Calculated results with some random noise added

| formula | case | method | 0/-2 charge-state transition energy above the VBM [eV] |
|---|---|---|---|
| ferroelectric orthorhombic HfO2 | Ti occupying one Hf site and an extra O atom between lattice sites on neighbouring sites | approximate HSE06 | 2.35 |